# Machine-learning estimates for possibly hypothetical materials

When MgS0.3125Se0.6875/InP on InP(001) is calculated with ML-HSE06 + SOC (remark: this method failed a lab check), the hole barrier from the first layer into the second is -1.43 eV.

When Y3SbTe6 in R3m is calculated with ML-r2SCAN+rVV10, the static dielectric constant is 29.2.

We ran ML-r2SCAN meta-GGA on NaGaO2 in P41 (T = 300 K) and found that its isotopically pure lattice thermal conductivity is 4.4 W/(m K).

When amorphous Hf0.96Nb0.04O2.02 is calculated with ML-r2SCAN meta-GGA (remark: a learned potential made the glass), the static dielectric constant is 19.6.

When CsAuSnSe3 in C2/m is calculated with ML-r2SCAN+rVV10, the shear modulus is 6.9 GPa.

When amorphous Te0.29Ge0.28S0.25Si0.18 is calculated with ML-r2SCAN with HSE06's shift (remark: a learned potential made the glass; this method failed a lab check), the predicted Tauc gap is 0.88 eV.

When the GdFeO3-type SrRuO3(010) surface is calculated with an ML model of the study of adsorption in HSE06 (starting from r2SCAN's structures), the adsorption energy of OH by HSE06 is 0.04 eV.

We ran ML-r2SCAN meta-GGA on LaYSe2F2 in P23 and found that its shear modulus is 31.5 GPa.